ML-HSE06+SOC gives the junction between AlAs and GaP₀.₇₅As₀.₂₅, pseudomorphic on CdTe(001) (remark: this method failed a lab check) a conduction band lineup (GaAs₀.₂₅P₀.₇₅ measured from AlAs) of -0.44 eV. ML-HSE06+SOC predicts that the junction between Si₀.₆₅₆₂₅Ge₀.₂₈₁₂₅Sn₀.₀₆₂₅ and GaAs₀.₁₂₅P₀.₅₆₂₅Sb₀.₃₁₂₅, pseudomorphic on Si(001) (remark: this method failed a lab check) has a conduction band lineup (GaAs₀.₁₂₅P₀.₅₆₂₅Sb₀.₃₁₂₅ measured from Si₀.₆₅₆₂₅Ge₀.₂₈₁₂₅Sn₀.₀₆₂₅) of 0.37 eV. ML-HSE06+SOC predicts that the junction between AlP₀.₈₁₂₅As₀.₁₈₇₅ and Ga₀.₇₅Al₀.₂₅P, pseudomorphic on ZnS₀.₅Se₀.₅(001) (remark: this method failed a lab check) has a conduction band lineup (Al₀.₂₅Ga₀.₇₅P measured from AlAs₀.₁₈₇₅P₀.₈₁₂₅) of 0.32 eV. ML-HSE06+SOC gives the junction between In₀.₁₂₅Al₀.₁₂₅Ga₀.₇₅As₀.₄₃₇₅Sb₀.₅₆₂₅ and In₀.₆₂₅Al₀.₃₇₅As₀.₄₃₇₅P₀.₅₆₂₅, pseudomorphic on InP(001) (remark: this method failed a lab check) a conduction band lineup (In₀.₆₂₅Al₀.₃₇₅As₀.₄₃₇₅P₀.₅₆₂₅ measured from In₀.₁₂₅Al₀.₁₂₅Ga₀.₇₅As₀.₄₃₇₅Sb₀.₅₆₂₅) of 0.02 eV. ML-HSE06+SOC gives AlSb/MgS0.5625Te0.4375 on GaSb(001) (remark: this method failed a lab check) a conduction band lineup (MgS₀.₅₆₂₅Te₀.₄₃₇₅ measured from AlSb) of -0.11 eV. ML-HSE06+SOC predicts that Al0.0625Ga0.9375As/In0.375Ga0.625As on InP(001) (remark: this method failed a lab check) has a conduction band lineup (In₀.₃₇₅Ga₀.₆₂₅As measured from Al₀.₀₆₂₅Ga₀.₉₃₇₅As) of -0.25 eV. ML-HSE06+SOC gives In0.875Ga0.125P/In0.625Al0.375P on In0.625Ga0.375P(001) (remark: this method failed a lab check) a conduction band lineup (In₀.₆₂₅Al₀.₃₇₅P measured from In₀.₈₇₅Ga₀.₁₂₅P) of 0.48 eV. ML-HSE06+SOC gives In0.4375Ga0.5625P/Al0.1875Ga0.8125As on GaAs(001) (remark: this method failed a lab check) a conduction band lineup (Al₀.₁₈₇₅Ga₀.₈₁₂₅As measured from In₀.₄₃₇₅Ga₀.₅₆₂₅P) of -0.07 eV.